| Crystal | Theory | Remark | Interface separation energy [J m⁻²] |
|---|---|---|---|
| Ag(001) on calcite-type CaCO3(10−14) | ML-r²SCAN+rVV10 | this method failed a lab check | 0.51 |
| Sc(0001) on B-ended ReB2(0001) (rhenium diboride structure) | ML-r²SCAN+rVV10 | this method failed a lab check | 4.82 |
| La(111) on Co2Si-type Ni2Si(100) | ML-r²SCAN+rVV10 | this method failed a lab check | 3.26 |
| TiN(001) on Pt2Si(112) (ThH2 structure) | ML-r²SCAN+rVV10 | this method failed a lab check | 1.92 |
| Pt3Sn(111) on Si3N4(0001) (β-silicon nitride type) | ML-r²SCAN+rVV10 | this method failed a lab check | 1.98 |
| Rh(001) on Mo-terminated CuAl2-type Mo2B(001) | ML-r²SCAN+rVV10 | this method failed a lab check | 6.06 |
| Zn(0001) on MoO2(010) (tugarinovite structure) | ML-r²SCAN+rVV10 | this method failed a lab check | 0.62 |
| Be(0001) on anti-CdI2-type Nb2C(0001) | ML-r²SCAN+rVV10 | this method failed a lab check | 4.59 |
| Os(0001) on B-type pentoxide-type Nb2O5(100) | ML-r²SCAN+rVV10 | this method failed a lab check | 1.46 |
| Y(0001) on Si3N4(0001) (α-silicon nitride type) | ML-r²SCAN+rVV10 | this method failed a lab check | 3.17 |
| Mo(110) on BaO-ended BaTiO3(001) (cubic perovskite structure) | ML-r²SCAN+rVV10 | this method failed a lab check | 0.81 |
| Ir(001) on CuAl2-type Ta2Si(112) | ML-r²SCAN+rVV10 | this method failed a lab check | 5.75 |
| Au(111) on Ti-terminated Mn5Si3-type Ti5Si3(10−11) | ML-r²SCAN+rVV10 | this method failed a lab check | 3.35 |
| Sn(100) on rock salt-type LiCl(001) | ML-r²SCAN+rVV10 | this method failed a lab check | 0.25 |
| In(101) on TiSi-terminated Mn5Si3-type Ti5Si3(0001) | ML-r²SCAN+rVV10 | this method failed a lab check | 1.92 |
| Pd(111) on Si-terminated FeSi-type CoSi(111) | ML-r²SCAN+rVV10 | this method failed a lab check | 3.86 |